1. LuNbO4 in P2/c, No. 13, W dopant on a Nb site: ML-r2SCAN with HSE06 band edges (remark: further charges may be stable) transition level above valence band (+1/0) 3.8 eV
2. a-SiO2/a-HfO2 interface with Al–Lu oxide interlayer (cation ratio 75:25): ML-DFT (r2SCAN) (remark: a learned potential made the glass; this method failed a lab check; the HfO2 is largely crystalline) threshold shift 0.03 V
3. Sr3LiSc2 in P4/mmm: ML-DFT (r2SCAN) formation energy 0.1 eV per atom
4. Cu3Au(111) on Mo-ended MoB2(0001) (rhombohedral MoB2 structure): ML-r2SCAN+rVV10 (remark: this method failed a lab check) work of separation 3.9 J/m²
5. Mg2WMoN4 in P-6m2: ML-r2SCAN+rVV10 and PBEsol+U static dielectric constant 16
6. Mg3SnTe5 in P1, (010) surface: ML-r2SCAN+rVV10 surface energy 0.4 J/m²
7. LiSc3Ag2O6 in Cm, No. 8: ML-hybrid DFT (HSE06) electronic permittivity 4.4
8. BaZnGeS4 in P21/m: ML-r2SCAN+rVV10 hole mass 1.0 m_e
9. FePt on GaN(000-1): ML-DFT (r2SCAN) interface energy 1.8 J/m²
10. SrDyAuSe3 in Fmm2, No. 42: ML-r2SCAN+rVV10 bulk modulus 54 GPa
11. K3PaNb2(BO3)6 in P-1, No. 2, (0001) surface: ML-DFT (r2SCAN) ionization energy 5.7 eV
12. Ag (110) contact to 1L-MoSi2N4: ML-r2SCAN+rVV10 with HSE06 band edges (remark: this method failed a lab check) electron barrier 0.0 eV
13. PdCr2Te4 in P42mc: ML-DFT (r2SCAN) bulk modulus 59 GPa
14. Ti3V/a-ZrO2: ML-DFT (r2SCAN) (remark: a learned potential made the glass) unrelaxed work of separation 4.7 J/m²
15. ScAlTeO6 in P-31c, No. 163, N dopant on an O site: ML-DD-RSH-CAM (remark: further charges may be stable) transition level above valence band (0/-1) 4.2 eV
16. Al3Sn/a-HfO2: ML-DFT (r2SCAN) (remark: a learned potential made the glass; this method failed a lab check) effective work function 3.5 eV
17. YN in Fm-3m, No. 225, Se dopant on a N site: ML-r2SCAN with HSE06 band edges (remark: further charges may be stable) transition level above valence band (+1/0) 1.1 eV
18. In2GaAuO6 in C2/c, No. 15, (110) surface: ML-r2SCAN+U surface energy 0.9 J/m²
19. Sr19Ca3Pt2 in P4/mmm, No. 123: ML-DFT (r2SCAN) formation energy -0.2 eV per atom
20. LaGaO3/Ca0.5Pb0.5Sn0.25Ti0.75O3 on PbTiO3(001): an ML model of a dielectric-dependent hybrid + SOC (remark: this method failed a lab check) electron barrier from the first layer into the second -2.0 eV
21. Pnma MoO3(100) on Pbcn CaB2O4(101): ML-r2SCAN+rVV10 with HSE06 band edges valence offset (film less substrate) -1.5 eV
22. amorphous In2O3-HfO2-SiO2 (34.2 mol% SiO2 and 26.6 mol% In2O3, balance HfO2): ML-r2SCAN+rVV10 (remark: a learned potential made the glass) Young's modulus 104 GPa
23. Hf4Se in P2/c, No. 13: ML-DFT (r2SCAN) bulk modulus 110 GPa
24. Al–Si–O–N glass (29.4 at.% Al, 10.9 at.% Si, 47.8 at.% O and 12 at.% N): an ML model of a learned potential density 2.9 g/cm³
25. Mg2PtGa in Fm-3m, No. 225, (551) surface: ML-DFT (r2SCAN) work function 3.7 eV
26. Fe2Co13 in C2/m, No. 12, (60-1) surface: ML-DFT (r2SCAN) surface energy 2.5 J/m²
27. BiGaSb2O8 in C2/c, No. 15, (110) surface: ML-DFT (r2SCAN) surface energy 1.0 J/m²
28. β-Al0.25In0.5Ga1.25O3/β-(Al0.125Ga0.875)2O3 heterojunction on β-Al1.25Ga0.75O3(−201): an ML model of a dielectric-dependent hybrid + SOC (remark: this method failed a lab check) hole barrier from the first layer into the second 0.5 eV
29. CrPt9Zn2 in P4/mmm: ML-DFT (r2SCAN) shear modulus 85 GPa
30. Ba3SrCaLa8 in R-3m, No. 166: ML-DFT (r2SCAN) shear modulus 10 GPa
31. CS in P42/mmc, No. 131, (112) surface: ML-DFT (r2SCAN) surface energy 0.0 J/m²
32. YHfF7 in Pmm2, No. 25: ML-DFT (r2SCAN) hole mass 9 m_e